Output of a DFT surrogate for real and hypothetical materials (not simulated directly):

When Dy3AgSnS7 (P63) (temperature: 300 K) is calculated with ML-r2SCAN meta-GGA, the isotope-pure lattice thermal conductivity (LTC) is 1.01 W/m-K. We ran ML-r2SCAN meta-GGA on HfSiGeO6 (Pbcn) (temperature: 300) and found that its r2SCAN-BTE orientationally averaged lattice thermal conductivity at 300 K in the isotopically pure limit is 13.6 W/m-K. When Ac4La2Sn3O15 (P-3m1) (temperature: 300 K) is calculated with ML-r2SCAN meta-GGA, the isotope-pure lattice thermal conductivity (LTC) is 2.56 W/m-K. We ran ML-r2SCAN meta-GGA on Sr7Nb(BO3)6 (R3) (temperature: 300 K) and found that its isotope-pure lattice thermal conductivity (LTC) is 1.00 W/m-K. When Sc2Al3Ga3O12 (P213) is calculated with ML-r2SCAN meta-GGA, the r2SCAN-BTE orientationally averaged lattice thermal conductivity at 300 K in the isotopically pure limit is 8.3 W/m-K. We ran ML-r2SCAN meta-GGA on Sr3AlP3 (Cccm) and found that its r2SCAN-BTE orientationally averaged lattice thermal conductivity at 300 K in the isotopically pure limit is 2.40 W/m-K. When CaZnPF (P4/nmm) (temperature: 300 K) is calculated with ML-r2SCAN meta-GGA, the isotope-pure lattice thermal conductivity (LTC) is 5.2 W/m-K. We ran ML-r2SCAN+rVV10 on RbGdS2 (R-3m) (temperature: 300 K) and found that its isotope-pure lattice thermal conductivity (LTC) is 4.4 W/m-K. When Na6YScB4O12 (Ibam) (temperature: 300 K) is calculated with ML-r2SCAN meta-GGA, the isotope-pure lattice thermal conductivity (LTC) is 1.44 W/m-K. We ran ML-r2SCAN+U on Li5Fe3As2O10 (P1) (temperature: 300 K) and found that its isotope-pure lattice thermal conductivity (LTC) is 3.7 W/m-K. When CuSnBiCl6 (P3) is calculated with ML-r2SCAN+rVV10, the r2SCAN-BTE orientationally averaged lattice thermal conductivity at 300 K in the isotopically pure limit is 0.52 W/m-K. We ran ML-r2SCAN meta-GGA on ReGaGe (P4/nmm) and found that its r2SCAN-BTE orientationally averaged lattice thermal conductivity at 300 K in the isotopically pure limit is 12.4 W/m-K. We ran ML-r2SCAN+rVV10 on MgTe2 (Cmcm) and found that its r2SCAN-BTE orientationally averaged lattice thermal conductivity at 300 K in the isotopically pure limit is 3.15 W/m-K. We ran ML-r2SCAN+rVV10 on MgCd2BeTe4 (I-4) and found that its r2SCAN-BTE orientationally averaged lattice thermal conductivity at 300 K in the isotopically pure limit is 5.2 W/m-K. When MnTeAs2S2 (P-4) (temperature: 300 K) is calculated with ML-r2SCAN+rVV10, the isotope-pure lattice thermal conductivity (LTC) is 2.17 W/m-K. We ran ML-r2SCAN meta-GGA on Be3Ag6Ge3Se4S8 (P3221) (at 300 K) and found that its isotope-pure lattice thermal conductivity (LTC) is 0.47 W/m-K. When La3AsO7 (Cmcm) (temperature: 300 K) is calculated with ML-r2SCAN meta-GGA, the isotope-pure lattice thermal conductivity (LTC) is 2.79 W/m-K. When Mg8HgCd3Zn4S16 (I-4m2) (temperature: 300) is calculated with ML-r2SCAN meta-GGA, the r2SCAN-BTE orientationally averaged lattice thermal conductivity at 300 K in the isotopically pure limit is 5.0 W/m-K. We ran ML-r2SCAN meta-GGA on HgThMo10Re2Se6S10 (P-1) and found that its r2SCAN-BTE orientationally averaged lattice thermal conductivity at 300 K in the isotopically pure limit is 1.28 W/m-K. We ran ML-r2SCAN meta-GGA on CaRh2O4 (Pbca) and found that its r2SCAN-BTE orientationally averaged lattice thermal conductivity at 300 K in the isotopically pure limit is 11.4 W/m-K. We ran ML-r2SCAN+rVV10 on Ba2Cu2PuS5 (C2/m) and found that its r2SCAN-BTE orientationally averaged lattice thermal conductivity at 300 K in the isotopically pure limit is 2.57 W/m-K. When BaHfSiGeSe3S4 (Pna21) (temperature: 300 K) is calculated with ML-r2SCAN+rVV10, the isotope-pure lattice thermal conductivity (LTC) is 0.76 W/m-K. When Y2InSbO7 (Imma) (temperature: 300 K) is calculated with ML-r2SCAN meta-GGA, the isotope-pure lattice thermal conductivity (LTC) is 2.69 W/m-K. When Cs2HfS3 (Cmcm) is calculated with ML-r2SCAN+rVV10, the r2SCAN-BTE orientationally averaged lattice thermal conductivity at 300 K in the isotopically pure limit is 0.81 W/m-K.